SrAl(BO3)F2 (space group P63/m) | ML-r2SCAN | shear modulus: 46.6 GPa
B4FH3K2O9 (space group #41) | ML-r2SCAN | shear modulus: 16.5 GPa
Al5LiO8 (space group #8) | ML-r²SCAN+U | shear modulus: 112 GPa
ordered Mg0.2Zn0.8Pd (space group #123) | ML-r2SCAN | shear modulus: 53 GPa
Re3Cu (space group C2) | ML-r2SCAN | shear modulus: 145 GPa
LiOH·4H2O (space group #19) | ML-r²SCAN+rVV10 | shear modulus: 9.8 GPa
C7Hf48N21NbTi3 (space group #148) | ML-r2SCAN | shear modulus: 109 GPa
ScTi2Zr3 (space group #189) | ML-r2SCAN | shear modulus: 44.4 GPa